Crystal & Space group & Case & Method & Remark & Result \\
\hline
Po$_{3}$ON & R3c, no. 161 & - & ML-r2SCAN & - & phonon-limited resistivity at 300 K 66 μΩ cm \\
Cs2NiTe2 & C2 & (130) surface, from the bulk band edges & ML-r2SCAN & - & ionization energy 3.26 eV \\
Re$_{7}$Mo & Im-3m, no. 229 & migration of the Re vacancy, path: the easiest & ML-r2SCAN on a learned potential's paths & - & migration barrier 1.80 eV \\
KCuIr$_{2}$S$_{4}$ & P-3m1, no. 164 & - & ML-r2SCAN & - & mean electron mass 0.48 m_e \\
Tl$_{5}$As$_{3}$Se$_{3}$ & Pmm2, no. 25 & As$_{Tl}$ defect & ML-r2SCAN with HSE06 band edges & further charges may be stable & transition level above valence band (+1/0) 0.34 eV \\
(103) K$_{2}$Mn(SO$_{4}$)$_{2}$·2H$_{2}$O surface & P-1, no. 2 & from the bulk band edges & ML-r2SCAN+U & - & ionization energy 5.99 eV \\
Ta$_{2}$V$_{2}$C$_{3}$ & C2/m, no. 12 & - & ML-r2SCAN & - & shear modulus 157 GPa \\
ordered Sr$_{0.75}$Ca$_{0.25}$PrAlO$_{4}$ & C2/m, no. 12 & - & ML-r2SCAN & 4f levels left out & estimated band gap 4.17 eV \\
SiSrCuIn & F-43m, no. 216 & - & ML-r2SCAN & - & energy of formation -0.16 eV/atom \\
orthorhombic K$_{2}$PtS$_{2}$(011)/cubic KCl(100) stack & - & - & ML-r2SCAN+rVV10 with HSE06 band edges & - & valence offset (film less substrate) 3.43 eV \\
Ta4PdGe & P4/mcc & (111) surface & ML-RPBE & - & adsorption energy of S by RPBE -3.03 eV \\
amorphous SiO2/HfO2 with an oxide layer of 75% Nb and 25% Ga & - & - & ML-r2SCAN & a learned potential made the glass; this method failed a lab check; the HfO2 is largely crystalline & threshold shift -0.093 V \\
(100) SnC$_{6}$P$_{2}$H$_{18}$Cl$_{4}$ surface & P2$_{1}$/c, no. 14 & - & ML-r2SCAN+rVV10 & - & ionization energy 6.52 eV \\
Cu$_{2}$ZrIn & P6$_{3}$/mmc, no. 194 & - & ML-r2SCAN & - & phonon-limited resistivity at 300 K 31.7 μΩ cm \\
MgIrTi & P-62m, no. 189 & - & ML-r2SCAN & - & energy of formation -0.62 eV/atom \\
(110) HfFe$_{4}$Sn surface & F-43m, no. 216 & - & ML-r2SCAN & - & adsorption energy of Cl by r2SCAN -2.36 eV \\